{"compound": "Ca₃O₁₂Pb₃TeTl₂", "space_group": "#59", "method": "ML-r²SCAN", "estimated min. direct gap (incl. SOC) [eV]": 1.76}
{"compound": "cubic hafnium pyrovanadate", "space_group": "#205", "method": "ML-GW (G₀W₀@r2SCAN)", "estimated min. direct gap (incl. SOC) [eV]": 4.84}
{"compound": "GaInLi₂Sb₂", "space_group": "#12", "method": "ML-HSE", "estimated min. direct gap (incl. SOC) [eV]": 0.56}
{"compound": "Al₂Br₄Ca₂CuF₄Sb", "space_group": "#156", "method": "ML-r2SCAN+rVV10", "estimated min. direct gap (incl. SOC) [eV]": 1.70}